ML-r²SCAN with HSE06 band edges gives an aluminum dopant on a tin site (Al_Sn) in zirconium nickel tin (ZrNiSn) (F-43m, No. 216) (at the allowed chemical potentials that minimize its formation energy) (remark: further charges may be stable) an E_form at the VBM (q = +2) of 1.58 eV.
ML-r²SCAN with HSE06 band edges predicts that an aluminum dopant on a silicon site (Al_Si) in Ti2Pt2SnSi (Pm, No. 6) (at the allowed chemical potentials that minimize its formation energy) (remark: further charges may be stable) has an E_form at the VBM (q = +2) of 0.94 eV.
ML-r²SCAN with HSE06 band edges gives a native sulfur interstitial (S_i) in molybdenum trisulfide (MoS3) (P-1, No. 2) (at the allowed chemical potentials that minimize its formation energy) (remark: further charges may be stable) an E_form at the VBM (q = +2) of 0.81 eV.
ML-r²SCAN with HSE06 band edges gives a titanium dopant on a tantalum site (Ti_Ta) in Ca2TaN3 (C2/c, No. 15) (at the allowed chemical potentials that minimize its formation energy) (remark: further charges may be stable) an E_form at the VBM (q = +2) of 0.76 eV.
ML-r²SCAN with HSE06 band edges predicts that a barium antisite on the uranium site (Ba_U) in barium uranate (BaUO4) (Pbcm, No. 57) (at the allowed chemical potentials that minimize its formation energy) (remark: further charges may be stable) has an E_form at the VBM (q = +2) of 3.39 eV.
ML-r²SCAN with HSE06 band edges predicts that an aluminum antisite on the copper site (Al_Cu) in Cu2Al2SeS3 (C2, No. 5) (at the allowed chemical potentials that minimize its formation energy) (remark: further charges may be stable) has an E_form at the VBM (q = +2) of -0.82 eV.
ML-r²SCAN with HSE06 band edges predicts that a cesium vacancy defect (v_Cs) in CsAl3P6O20 (Aea2, No. 41) (at the allowed chemical potentials that minimize its formation energy) (remark: further charges may be stable) has an E_form at the VBM (q = +2) of 1.97 eV.
ML-r²SCAN with HSE06 band edges gives interstitial Se in FeInSe2 (I-42d) (in the growth that favours it most) (remark: further charges may be stable) an E_form at the VBM (q = +2) of 1.14 eV.
ML-r²SCAN with HSE06 band edges gives a manganese dopant on a gallium site (Mn_Ga) in Ga3AlAs4 (P-43m, No. 215) (at the allowed chemical potentials that minimize its formation energy) (remark: further charges may be stable) an E_form at the VBM (q = +2) of 1.72 eV.
ML-r²SCAN+rVV10 with HSE06 band edges predicts that an oxygen vacancy defect (v_O) in Sr5P2O2 (Ima2, No. 46) (at the allowed chemical potentials that minimize its formation energy) (remark: further charges may be stable) has an E_form at the VBM (q = +2) of -1.27 eV.
ML-r²SCAN with HSE06 band edges predicts that a native magnesium interstitial (Mg_i) in magnesium sulfate (MgSO4) (C2/m, No. 12) (at the allowed chemical potentials that minimize its formation energy) (remark: further charges may be stable) has an E_form at the VBM (q = +2) of -2.74 eV.
ML-r²SCAN+rVV10 with HSE06 band edges gives a tellurium vacancy defect (v_Te) in MgZnTe2 (I-42d, No. 122) (at the allowed chemical potentials that minimize its formation energy) (remark: further charges may be stable) an E_form at the VBM (q = +2) of 0.24 eV.